These calculated values have been blurred a little, so none is exact.

Approximate r2SCAN+rVV10 with HSE06 band edges conduction-band offset (Ca2Ta2O7 minus BN) for a film of cubic pyrochlore Ca2Ta2O7 (100) on zinc-blende BN (110): about -0.48 eV.
The predicted conduction-band offset (YScO3 minus ZnGeAs2) for Pnma YScO3(001) on I-42d ZnGeAs2(110), using approximate r2SCAN+rVV10 with HSE06 band edges, is about 2.6 eV.
The entry for a film of α-Li2O (111) on orthorhombic InGaN2 (010) [wurtzite (10-10)] records the approximate r2SCAN+rVV10 with HSE06 band edges conduction-band offset (Li2O minus InGaN2) as about 3.49 eV.
The short answer is that the approximate r2SCAN+rVV10 with HSE06 band edges conduction-band offset (NaLuS2 minus SnO) for R-3m NaLuS2(10-14) on P4/nmm SnO(001) is about 1.71 eV.
